The ML-estimated thermal conductivity of Cl2 Na1 O3 Sc1 is 0.012 W/(cm K).